# Properties predicted by machine learning for possibly hypothetical materials

Crystal & Space group & Functional & Result \\
\hline
BiOF$_2$ & No. 12 & ML-r²SCAN+rVV10 shifted to the HSE06 gap & birefringence at 589 nm 0.207 \\
(010)-oriented SrBe$_2$(PO$_4$)$_2$ surface & No. 1 & ML-r²SCAN+U & filled surface states above valence top 0.57 eV \\